Surrogate-model predictions

TiIr3(111) on top of NdTe(100) by ML-predicted r²SCAN+rVV10 -> work of separation 2.5 J/m²
BaNb4O6(001) on top of hexagonal C(0001) by ML-predicted r²SCAN+rVV10 -> work of separation 0.8 J/m²
ZrB12(111) on top of Al4CO4(110) by ML-predicted r²SCAN+rVV10 (remark: this method failed a lab check: work of separation) -> work of separation 1.5 J/m²
AlAs(100) on top of ZnGeAs2(100) by ML-predicted r²SCAN+rVV10 -> work of separation 2.6 J/m²
ZrTe5(010) on top of La2O2S(0001) by ML-predicted r²SCAN+rVV10 (remark: this method failed a lab check: work of separation) -> work of separation 0.3 J/m²
I4/mcm CuAl2(101) on P-421m BaTe3(100) by ML-predicted r²SCAN+rVV10 (remark: this method failed a lab check: work of separation) -> work of separation 1.3 J/m²
Fm-3m Au(111) on P63/mmc MgMoN2(10-10) by ML-predicted r²SCAN+rVV10 (remark: this method failed a lab check: work of separation) -> work of separation 1.8 J/m²
Fd-3m HfMo2(100) on Cmcm YGe(001) by ML-predicted r²SCAN+rVV10 -> work of separation 3.1 J/m²